Estimates, from a fitted model

Columns: ML-estimated refractive index; ML-estimated Young's modulus [gigapascals]; ML-estimated thermal conductivity κ [W/(m K)]
CsBaCoI5 is 1.94, 15, 0.497
Na2Ce2TiSiMn2O12 [P-1] is 2.14, 150, 2.18
HoInF6 is 1.40, 54, 3.42
BeCl3Rb is 1.56, 17, 0.95
MgK6Co3F14 is 1.42, 68, 2.25
Rb2Ni2(WO4)3 [P213] is 1.86, 78, 2.15
MnCS3 is 2.37, 49, 3.16
TeH6C3Cl2O6 is 1.75, 20, 1.51
Tb2CClO3 is 1.91, 90, 2.41
Cs0.01K0.99F is 1.36, 42, 5.4
Gd0.9Sm0.1H3O3 is 1.76, 80, 2.52
Co1.75Al1.25O4 is 2.09, 240, 9.8
Ba2PbSi4B2O14 is 1.74, 120, 1.63
Li2MgF4 is 1.36, 90, 5.7
RbIBr2 is 1.82, 12, 0.500
Zn2CrO5 is 2.10, 74, 2.57
Ge3Ho3Li3O16Te2 is 1.89, 110, 1.62
Ti0.2Hf0.8NI [R-3m] is 2.74, 73, 3.47
SrLu2Bi4O10 is 2.31, 90, 1.00
HgPd2I4 is 2.55, 22, 0.98
CsBa4(VN2)3 is 2.67, 76, 2.15
MnH3CF3 is 1.44, 32, 2.04
KTl(SO4)2 is 1.66, 42, 1.89
Cd0.4Mn0.6Te is 2.90, 37, 1.63